{"formula": "Cr(110) on CoSi(001) (FeSi structure)", "xc": "ML-r²SCAN+rVV10", "remark": "this method failed a lab check", "interface separation energy [J m⁻²]": 4.06}
{"formula": "M′-fergusonite-structured YTaO4(−111) covered by Li(110)", "xc": "ML-r²SCAN+rVV10", "remark": "this method failed a lab check", "interface separation energy [J m⁻²]": 1.05}
{"formula": "O-terminated delafossite-structured PtCoO2(0001) covered by Ir(111)", "xc": "ML-r²SCAN+rVV10", "remark": "this method failed a lab check", "interface separation energy [J m⁻²]": 3.04}
{"formula": "ζ-Fe2N-structured V2C(111) covered by Ba(110)", "xc": "ML-r²SCAN+rVV10", "remark": "this method failed a lab check", "interface separation energy [J m⁻²]": 1.85}